Learned estimates of DFT results for known or invented materials (not calculations).

- Ba8IrCa2 in C2/m: ML-r²SCAN+rVV10 plasma frequency 1.39 eV
- SrCa2Sc2Al2 in R-3m: ML-r2SCAN plasma frequency 1.79 eV
- orthorhombic B6 Co2 Sr5 in Cmce, No. 64: ML-r2SCAN plasma frequency 1.70 eV
- Pd2Ga2Mg in P-3m1: ML-r²SCAN, from the Fermi surface mean plasma frequency 6.52 eV